ML-r2SCAN+rVV10 gives amorphous Al88Ga6In6 oxide (remark: a learned potential made the glass) a tensile modulus of 157 GPa.

ML-r2SCAN+rVV10 predicts that amorphous Sb62Ga8Te18Se12 (remark: a learned potential made the glass) has a tensile modulus of 28.7 GPa.

ML-r2SCAN with HSE06 band edges gives silver-site erbium in pirquitasite (SnZnAg2S4) (I-4) (optimal growth conditions for forming the defect) (remark: further charges may be stable) a defect formation enthalpy with the Fermi energy at midgap of 1.69 eV.

ML-DFT (r2SCAN) predicts that manganese dissolved at low concentration in fcc Pd has a dissolution energy from the elemental solute of -1.64 eV.

ML-r2SCAN+rVV10 gives SnIn2Se5 (P1) a predicted band gap of 1.23 eV.

ML-DFT (r2SCAN) predicts that Ga6Mg4O5 (Cmm2) has a bulk resistivity at room temperature of 26.4 micro-ohm cm.

ML-DFT (r2SCAN) predicts that MnSb (P63/mmc) has an unscreened plasma frequency of 5.02 eV.

ML-r2SCAN+rVV10 with HSE06 band edges gives the V(110)/1L WSi2N4 junction (remark: this method failed a lab check) an n-type Schottky barrier of 0.46 eV.

ML-DFT (r2SCAN) gives Rb3NaCr2O8 (I-42m) (at 300 K) an isotopically pure lattice thermal conductivity of 0.70 W/m·K.

an ML model of a dielectric-dependent hybrid+SOC predicts that β-In0.5Ga1.5O3/β-In0.25Ga1.75O3 on β-Al0.25In0.25Ga1.5O3(−201) (remark: this method failed a lab check) has a CBO (second layer − the first layer) of 0.08 eV.

ML-hybrid DFT (HSE06) gives hafnium-site antimony in Hf2BAsO8 (C2) (remark: further charges may be stable) a (+/0) defect level above the top of the valence band of 2.81 eV.

ML-r2SCAN+rVV10 with HSE06 band edges predicts that Lu2WO6(001) on Si(111) has a VBO (film − the substrate) of -3.74 eV.

ML-r2SCAN+rVV10 on a learned potential's paths gives Se_i migration in BaSe (F-43m) (path: the easiest) an E_mig of 0.43 eV.

ML-hybrid DFT (HSE06) predicts that FeLaF6 (Fm-3m) has a predicted band gap of 5.67 eV.

ML-DFT (PBEsol) predicts that V6TaHf (112) (P4/mmm) has a workfunction of 4.57 eV.

ML-DFT (r2SCAN) gives La3O4F (R-3m) (temperature: 300) an isotopically pure average lattice thermal conductivity at 300 K (r2SCAN, BTE) of 3.15 W/m·K.

ML-hybrid DFT (HSE06) predicts that nitrogen-site silicon in BN (F-43m) (remark: further charges may be stable) has a (+/0) defect level above the top of the valence band of 2.07 eV.

ML-RPBE predicts that Pd5P (011) (C2/m) has a workfunction of 4.56 eV.

ML-r2SCAN+rVV10 predicts that Zn(0001) on a B-terminated CuAl2-structured Ta2B(001) substrate (remark: this method failed a lab check) has a work of separation (WoS) of 2.46 J/m2.

ML-r2SCAN+rVV10 gives amorphous SiBAlYON (14 at.% Si, 11.8 at.% B, 11.4 at.% Al, 5.1 at.% Y, 32.3 at.% O and 25.4 at.% N) (remark: a learned potential made the glass) a tensile modulus of 130 GPa.

ML-r2SCAN with HSE06 band edges predicts that ZnO(000-1) covered by HfOs (remark: this method failed a lab check) has an n-type Schottky barrier of 0.25 eV.

ML-DFT (r2SCAN) gives Mg8Ir2Zr (P2/m) an unscreened plasma frequency of 3.56 eV.

ML-r2SCAN+rVV10 gives ordered Cd1.5Hg1.5SnP2Se2 (C2/c) an effective mass of holes of 0.55 mₑ.

ML-DFT (r2SCAN) predicts that BaMoO4 (I41/a) (at 300 K) has an isotopically pure lattice thermal conductivity of 2.56 W/m·K.